Rough figures, taken from calculations and perturbed at random

{"formula": "β-Ga2O3", "sg": "C2/m", "case": "C_O-Cl_O complex", "xc": "approximate HSE06", "binding energy (positive if they attract) (Fermi level at the conduction band's bottom) [eV]": 1.23}
{"formula": "4H-SiC", "sg": "P63mc", "case": "Ga_Si-Ge_Si pair", "xc": "approximate HSE06", "binding energy (positive if they attract) (Ga_Si(-1) + Ge_Si(0) → Ga_Si–Ge_Si(-1)) [eV]": -0.22}
{"formula": "monoclinic HfO2", "case": "nearest-neighbor pair of Ti replacing a Hf atom and Lu in place of one Hf atom", "xc": "approximate HSE06", "complex binding energy with E_F at mid-gap [eV]": -0.06}
{"formula": "wurtzite GaN", "sg": "P63mc", "case": "nearest-neighbour pair of Zn occupying one Ga site and Al substituting for Ga", "xc": "approximate HSE06", "binding energy (positive if they attract) (between neutral defects) [eV]": -0.19}